* SrZn2ZrTaN5 (space group Cc): ML-DFT-HSE06 (remark: without LO-TO splitting) highest phonon wavenumber at q = 0 (without LO–TO splitting) 870 cm^-1